These calculated values have been blurred a little, so none is exact

4H-silicon carbide, defect pair of interstitial oxygen and a substitutional nitrogen impurity at the carbon site (O_i–N_C) by approximate HSE06 => association energy for (N_C–O_i)^+1 formed from N_C^+1 + O_i^0 (> 0 is attractive) 0.3 eV
α-gallium nitride, defect pair of a substitutional manganese impurity at the gallium site and a substitutional lithium impurity at the gallium site (Mn_Ga–Li_Ga) by approximate HSE06 => association energy for n-type limit, E_F = E_c (> 0 is attractive) -0.98 eV
hafnium oxide (Pca21, orthorhombic), defect pair of a substitutional lanthanum impurity at the hafnium site and a substitutional fluorine impurity at the oxygen site (La_Hf–F_O) by approximate HSE06 => association energy for (F_O–La_Hf)^-2 formed from F_O^-1 + La_Hf^-1 (> 0 is attractive) 0.18 eV